Estimated by a model fitted to DFT

Calculations on a complex of an interstitial K atom and interstitial Li at nearest-neighbour separation in monoclinic HfO2 with ML-estimated HSE06 (remark: shallow levels aren't counted) yield a transition level below conduction band (+2/0) of 0.62 eV.